Formula & Space group & System & Functional & Remark & Result \\
\hline
Zn3Pt4Al & Pmm2 & - & ML-DFT (r2SCAN) & - & formation energy -0.71 eV/atom \\
Ti4GeC2Bi & P-6m2 & - & ML-DFT (r2SCAN) & - & shear modulus 79 GPa \\
a-Hf$_{0.42}$B$_{0.29}$Si$_{0.29}$O$_{1.515}$N$_{0.226}$ & - & - & ML-DFT (r2SCAN) & a learned potential made the glass & static dielectric constant 9.7 \\
triclinic SrSi (strontium monosilicide) & P$\bar{1}$, No. 2 & - & ML-DFT (r2SCAN) & - & plasma frequency 1.74 eV \\
h-BN monolayer on a TaC(100) electrode & - & - & ML-r²SCAN+rVV10 & - & unrelaxed work of separation 0.42 J/m² \\
cubic Ni$_{6}$TiO$_{8}$ (nickel titanium oxide) & Fm$\bar{3}$m, No. 225 & (100) face & ML-DFT (r2SCAN) & - & adsorption energy of H2O by r2SCAN -0.80 eV \\
WSSe monolayer (S side down) on a Ca$_{2}$N electrode & - & - & ML-r²SCAN+rVV10 with HSE06 band edges & this method failed a lab check & electron barrier 0.49 eV \\
YNi in contact with ZnS(110) & - & - & ML-r²SCAN with HSE06 band edges & this method failed a lab check & electron barrier 0.92 eV \\
Ba6ZrSn7P2S28 & P-4n2 & - & ML-r²SCAN+rVV10 & - & hole mass 5.1 m_e \\
monoclinic ordered BeGeSb$_{1.875}$P$_{0.125}$ & C2, No. 5 & - & ML-HSEsol & - & estimated band gap 0.65 eV \\
monoclinic Cd1 Cl8 H2 Mn1 & C2/m, No. 12 & - & ML-r²SCAN+rVV10 & without LO-TO splitting & highest zone-center phonon frequency 1857 cm-1 \\
FeGe in contact with Ge(100) & - & - & ML-DFT (r2SCAN) & - & interface energy 1.50 J/m² \\